crystal  space group  method  E_surf [J m⁻²]
CuGa₂Si₂(112)  P4̄m2  ML-r2SCAN  0.83
CeTi₃V₄CN₈(112̄2)  P6̄m2  ML-r2SCAN  2.14